Cs$_{3}$Si$_{2}$GeBi$_{3}$S$_{12}$ (P2$_{1}$/c) / ML-r2SCAN+rVV10 / distance to the next conduction band: 0.05 eV
CsTi2InC4S16 (P21/m) / ML-r2SCAN+rVV10 / distance to the next conduction band: 0.01 eV
AcBiOTe2 (P4/nmm) / ML-r2SCAN / distance to the next conduction band: 0.00 eV
CaInO$_{2}$(NO$_{3}$) (Imm2) / ML-r2SCAN+rVV10 / distance to the next conduction band: 1.06 eV
Re$_{2}$(CN$_{2}$)N$_{2}$ (P-3m1) / ML-r2SCAN / distance to the next conduction band: 0.53 eV
K$_{3}$Sc$_{3}$ZrSe$_{8}$ (R-3m) / ML-r2SCAN+rVV10 / distance to the next conduction band: 0.06 eV
Li$_{2}$HgNb$_{2}$O$_{7}$ (Cmcm) / ML-r2SCAN / distance to the next conduction band: 0.18 eV
Na$_{12}$H$_{12}$N$_{2}$O$_{7}$ (I2$_{1}$3) / ML-r2SCAN+rVV10 / distance to the next conduction band: 1.06 eV
Se$_{6}$O$_{11}$Cl$_{2}$ (Cmcm) / ML-r2SCAN+rVV10 / distance to the next conduction band: 0.01 eV
SrSeO3 (Pnma) / ML-r2SCAN / distance to the next conduction band: 0.01 eV
RaAg$_{2}$S$_{2}$O$_{6}$ (P-1) / ML-r2SCAN+rVV10 / distance to the next conduction band: 1.06 eV
Tl$_{2}$Ni(CO$_{3}$)$_{2}$ (R-3m) / ML-r2SCAN+rVV10 / distance to the next conduction band: 0.58 eV
K$_{5}$SiAs$_{3}$ (Pnma) / ML-r2SCAN+rVV10 / distance to the next conduction band: 0.02 eV
cesium hexafluorophosphate (C2/c) / ML-r2SCAN+rVV10 / distance to the next conduction band: 1.59 eV
Cs2PtH4 (I4/mmm) / ML-r2SCAN / distance to the next conduction band: 1.19 eV
Li$_{2}$CdSiSe$_{2}$S$_{2}$ (Fmm2) / ML-r2SCAN / distance to the next conduction band: 0.86 eV
Rb2YBiO4 (P2/m) / ML-r2SCAN+rVV10 / distance to the next conduction band: 1.42 eV
TlDy$_{2}$InSe$_{4}$ (R-3m) / ML-r2SCAN+rVV10 / distance to the next conduction band: 0.16 eV
IrGeSBr$_{2}$ (P-1) / ML-r2SCAN+rVV10 / distance to the next conduction band: 0.54 eV
Li$_{4}$AlSbO$_{6}$ (C2) / ML-r2SCAN / distance to the next conduction band: 3.08 eV
SrNi$_{2}$TeO$_{6}$ (Pmm2) / ML-r2SCAN / distance to the next conduction band: 1.28 eV
LiCr(SeO$_{3}$)$_{2}$ (I-42d) / ML-r2SCAN / distance to the next conduction band: 0.12 eV
orthorhombic ordered Hf0.5Zr0.5Cd2O4 (Imma) / ML-r2SCAN / distance to the next conduction band: 1.83 eV
C$_{23}$H$_{45}$Tc$_{3}$O$_{3}$ (P1) / ML-r2SCAN+rVV10 / distance to the next conduction band: 0.08 eV